Machine-learning estimates, not calculations

According to surrogate r2SCAN+rVV10, tetragonal CuAu(101) on a cubic MgSe$_{2}$(110) substrate (remark: this method failed a lab check: work of separation) has a work of separation of 1.18 J/m². According to surrogate r2SCAN+rVV10, P4/mmm MnAl(001) on Pm-3m TmMg(100) has a work of separation of 2.8 J/m². At the surrogate r2SCAN+rVV10 level, I4/mcm Zr2Ni(110) on P6/mmm ScB2(0001) shows a work of separation of 7.41 J/m². According to surrogate r2SCAN+rVV10, orthorhombic Bi$_{2}$S$_{3}$(100) on a rhombohedral NaLuS$_{2}$(10$\bar{1}$4) substrate has a work of separation of 0.44 J/m². According to surrogate r2SCAN+rVV10, chalcopyrite MgGeAs$_{2}$(001) on a PbFCl-type LaSF(001) substrate has a work of separation of 0.75 J/m². At the surrogate r2SCAN+rVV10 level, cubic CoSi$_{2}$(110) on a cubic CoAl(110) substrate shows a work of separation of 3.77 J/m². At the surrogate r2SCAN+rVV10 level, Pmmn TaNi3(001) on Fm-3m PbS(100) (remark: this method failed a lab check: work of separation) shows a work of separation of 2.19 J/m². At the surrogate r2SCAN+rVV10 level, orthorhombic Ta$_{5}$B$_{6}$(010) on an orthorhombic Nb$_{2}$C(100) substrate shows a work of separation of 4.4 J/m². According to surrogate r2SCAN+rVV10, tetragonal Pt$_{3}$Ge(101) on a cubic Co$_{2}$MnGa(100) substrate has a work of separation of 4.14 J/m². At the surrogate r2SCAN+rVV10 level, orthorhombic Pd$_{7}$Se$_{4}$(100) on an olivine-type BeAl$_{2}$O$_{4}$(101) substrate (remark: this method failed a lab check: work of separation) shows a work of separation of 1.04 J/m². At the surrogate r2SCAN+rVV10 level, hexagonal NbB$_{2}$(0001) on a tetragonal Cr$_{5}$B$_{3}$(101) substrate shows a work of separation of 5.76 J/m². At the surrogate r2SCAN+rVV10 level, the Tl(0001)–Ga$_{2}$O$_{3}$(0001) (corundum structure) interface (remark: this method failed a lab check: a work of adhesion's change between two substrates) shows a work of separation of 0.84 J/m². At the surrogate r2SCAN+rVV10 level, P63/mmc Ta4AlC3(0001) on I4/mmm TiH2(101) shows a work of separation of 4.18 J/m². According to surrogate r2SCAN+rVV10, A15 Cr$_{3}$Si(100) on a tetragonal Zr$_{9}$S$_{2}$(001) substrate has a work of separation of 4.06 J/m². At the surrogate r2SCAN+rVV10 level, Fd-3m Bi2Ir2O7(100) on Fm-3m TaC(100) shows a work of separation of 1.97 J/m². According to surrogate r2SCAN+rVV10, the Cu(001)–HfN(110) (rock salt type) interface (remark: this method has passed no lab check, and failed one on pairs that react) has a work of separation of 3.02 J/m². At the surrogate r2SCAN+rVV10 level, face-centered cubic Pb(100) on a hexagonal Mg(0001) substrate shows a work of separation of 1.04 J/m². At the surrogate r2SCAN+rVV10 level, cubic MgPd(110) on a chalcopyrite CuInTe$_{2}$(001) substrate (remark: this method failed a lab check: work of separation) shows a work of separation of 1.62 J/m². According to surrogate r2SCAN+rVV10, hexagonal Ru$_{2}$B$_{3}$(10$\bar{1}$1) on a cubic CdSe(100) substrate (remark: this method failed a lab check: work of separation) has a work of separation of 1.51 J/m². At the surrogate r2SCAN+rVV10 level, spinel ZnRh$_{2}$O$_{4}$(100) on a tetragonal AcOBr(001) substrate shows a work of separation of 1.29 J/m². According to surrogate r2SCAN+rVV10, Pm-3m CuAu3(100) on Pnma BaH2(001) (remark: this method failed a lab check: work of separation) has a work of separation of 1.51 J/m². According to surrogate r2SCAN+rVV10, face-centered cubic Au(100) on a cubic Ge(110) substrate (remark: this method failed a lab check: work of separation) has a work of separation of 2.14 J/m². According to surrogate r2SCAN+rVV10, cubic TbHg(110) on a tetragonal ZnF$_{2}$(110) substrate (remark: this method failed a lab check: work of separation) has a work of separation of 2.02 J/m². According to surrogate r2SCAN+rVV10, NaCl-type PaN(100) on a cubic FeRh(100) substrate has a work of separation of 3.17 J/m². According to surrogate r2SCAN+rVV10, orthorhombic Ir$_{2}$Si(001) on an anosovite-type Ta$_{3}$N$_{5}$(001) substrate (remark: this method failed a lab check: work of separation) has a work of separation of 2.38 J/m². According to surrogate r2SCAN+rVV10, D019 Ti$_{3}$Al(10$\bar{1}$0) on a rhombohedral Ba$_{3}$W$_{2}$O$_{9}$(11$\bar{2}$0) substrate (remark: this method failed a lab check: work of separation) has a work of separation of 1.73 J/m². At the surrogate r2SCAN+rVV10 level, P212121 GeF2(100) on Pna21 MgSiN2(010) shows a work of separation of 1.36 J/m². According to surrogate r2SCAN+rVV10, Pnma PtSi(100) on P63/mmc PtSn(10-11) has a work of separation of 2.6 J/m². According to surrogate r2SCAN+rVV10, cubic CuCl(100) on a t-ZrO$_{2}$(100) substrate has a work of separation of 0.8 J/m². According to surrogate r2SCAN+rVV10, Pm-3m LaPd3(111) on R-3m B6P(0001) (remark: this method failed a lab check: work of separation) has a work of separation of 3.27 J/m². According to surrogate r2SCAN+rVV10, tetragonal Ti$_{4}$O$_{5}$(101) on a rutile-type RuO$_{2}$(110) substrate has a work of separation of 5.01 J/m². At the surrogate r2SCAN+rVV10 level, orthorhombic TaVO$_{5}$(010) on a trigonal CaZn$_{2}$P$_{2}$(0001) substrate shows a work of separation of 0.58 J/m².